Within ML-HSE06+SOC, GaSb/InAlAs (6.25% In), strained to InAs (001) (remark: this method failed a lab check) is found to have a valence band offset Ev(GaSb) − Ev(In0.0625Al0.9375As) of 0.8 eV.